Calculated results with some random noise added

monoclinic ZrO2 in P21/c, Al on Zr's site next to Ta on Zr's site
functional: approximate HSE
binding energy (positive means attraction) for neutral pair from neutral constituents: 4.23 eV

monoclinic HfO2 in P21/c, N on O's site next to N on O's site
functional: approximate HSE
binding energy (positive means attraction) for (N_O–N_O)^{+1} formed from N_O^{-1} + N_O^{+2}: 1.86 eV

wurtzite GaN in P63mc, Al on Ga's site next to In on Ga's site
functional: approximate HSE
binding energy (positive means attraction) for (Al_Ga–In_Ga)^{0} formed from Al_Ga^{0} + In_Ga^{0}: 0.2 eV

ordered Hf0.5Zr0.5O2 in Pc, yttrium-for-hafnium substitution complexed with an yttrium-for-hafnium substitution, an ordered alloy
functional: approximate HSE
binding energy (positive means attraction) for (Y_Hf–Y_Hf)^{-2} formed from Y_Hf^{-1} + Y_Hf^{-1}: -0.24 eV

zinc-blende GaAs in F-43m, O on As's site next to Te on As's site
functional: approximate HSE
remark: the host may rearrange around O_As–Te_As(0)
binding energy (positive means attraction) for neutral pair from neutral constituents: 1.13 eV

sapphire (alumina), germanium-for-aluminum substitution complexed with a germanium-for-aluminum substitution
functional: approximate HSE
remark: some electrons of Ge_Al–Ge_Al(-4) may be the host's own; some electrons of Ge_Al(-3) may be the host's own
binding energy (positive means attraction) for (Ge_Al–Ge_Al)^{-4} formed from Ge_Al^{-3} + Ge_Al^{-1}: -0.43 eV

bixbyite indium oxide in Ia-3, fluorine in an interstitial position complexed with a germanium-for-indium substitution
functional: approximate HSE
remark: Ge_In–F_i can rearrange into a lower defect; F_i can rearrange into a lower defect
binding energy (positive means attraction) for neutral pair from neutral constituents: 2.79 eV